Surrogate-model predictions for known or invented materials:

PdSi(011) (MnP structure) covered by Fe(110)
functional: ML-r²SCAN+rVV10
remark: this method failed a lab check
interfacial work of adhesion (bounded above by 2γ of the metal): 3.52 J/m^2

CsRb2LiBr4 (Cmcm)
functional: ML-r²SCAN
predicted SOC-corrected minimum direct gap: 4.71 eV

Li2CdGeAs2Se7 (P4bm, No. 100)
functional: ML-r²SCAN
effective mass of conduction electrons within the a–b plane: 0.45 mₑ

calcium zinc germanide Ca2Zn2Ge3 (Cmcm, No. 63)
functional: ML-r²SCAN
average imaginary part of the interband relative permittivity (800–2500 nm): 20.6

Y6Ir5Sn7 (P63/mcm)
functional: ML-r²SCAN
lowest volume plasmon energy Ep: 15.2 eV

intermetallic Nb4VMo5 (P4/mmm, No. 123)
functional: ML-r²SCAN
interband contribution to ε2 at 2 eV: 21.8

cesium lead cadmium chloride Cs2PbCdCl6 (Fm-3m, No. 225)
functional: ML-r²SCAN+rVV10
ΔEf with SOC: -1.83 eV per atom

intermetallic Mg10Zn15Cu12Au8 (P-3m1, No. 164)
functional: ML-r²SCAN
interband contribution to ε2 at 3 eV: 9.7